Estimated by a model fitted to DFT

crystal  theory  remark  work of separation [J/m²]
Pd$_{16}$S$_{7}$(110) [I$\bar{4}$3m]/HfO$_{2}$(110) [Fm$\bar{3}$m] interface  ML-estimated r2SCAN+rVV10  this method failed a lab check: work of separation  1.42
BeS(111)B [F$\bar{4}$3m]/ZrMo$_{2}$O$_{8}$(20$\bar{1}$) [C2/c] interface  ML-estimated r2SCAN+rVV10  -  1.16
V(100) [Im$\bar{3}$m]/NdZn(110) [Pm$\bar{3}$m] interface  ML-estimated r2SCAN+rVV10  -  2.9
Fm-3m Ac(111) on P63/m PrBr3(10-10)  ML-estimated r2SCAN+rVV10  this method failed a lab check: work of separation  0.64
ScPt$_{3}$(110) [Pm$\bar{3}$m]/SiSe$_{2}$(110) [Ibam] interface  ML-estimated r2SCAN+rVV10  this method failed a lab check: work of separation  1.35
Co$_{2}$MnSi(111) [Fm$\bar{3}$m]/InSe(0001) [P$\bar{6}$m2] interface  ML-estimated r2SCAN+rVV10  this method failed a lab check: work of separation  1.51
Co$_{2}$FeAl(100) [Fm$\bar{3}$m]/SrHfO$_{3}$(010) [Pnma] interface  ML-estimated r2SCAN+rVV10  this method failed a lab check: work of separation  2.77
In(001) [I4/mmm]/BAs(100) [F$\bar{4}$3m] interface  ML-estimated r2SCAN+rVV10  this method failed a lab check: work of separation  1.86
FeNi(001) [P4/mmm]/Ti$_{5}$Si$_{3}$(0001) [P6$_{3}$/mcm] interface  ML-estimated r2SCAN+rVV10  -  3.92
P63/mmc Nb2AlC(0001) on P63/mmc Os(0001)  ML-estimated r2SCAN+rVV10  -  6
AuZn(110) [Pm$\bar{3}$m]/CuAl$_{2}$(211) [I4/mcm] interface  ML-estimated r2SCAN+rVV10  -  2.29
YB$_{2}$(10$\bar{1}$1) [P6/mmm]/ScS(100) [Fm$\bar{3}$m] interface  ML-estimated r2SCAN+rVV10  -  1.39
MgCl$_{2}$(0001) [P$\bar{3}$m1]/CaAgAs(10$\bar{1}$0) [P$\bar{6}$2m] interface  ML-estimated r2SCAN+rVV10  -  0.32
MnSb(10$\bar{1}$0) [P6$_{3}$/mmc]/AlGaAs$_{2}$(100) [P$\bar{4}$m2] [zincblende (110)] interface  ML-estimated r2SCAN+rVV10  this method failed a lab check: work of separation  1.46
CoAsS(010) [Pca2$_{1}$]/Ca$_{3}$WO$_{6}$(001) [P2$_{1}$/c] interface  ML-estimated r2SCAN+rVV10  -  1.03
P2/c MgWO4(110) on P4/nmm LaOF(100)  ML-estimated r2SCAN+rVV10  -  0.86